Compound & Symmetry & System & Method & Remark & Result \\
\hline
AlIrSe & P21 & Al vacancy, in the growth that favours it most & ML-r²SCAN with HSE06 band edges & further charges may be stable & energy of defect formation with the Fermi level at the gap centre 2.8 eV \\
GeS2 & I-42d & interstitial Cu & an ML model of the study of a defect (r²SCAN, against HSE06's band edges, with one trapped carrier's self-interaction removed) & further charges may be stable & defect formation energy E_f (EF at midgap, most favorable chemical potentials) 0.8 eV \\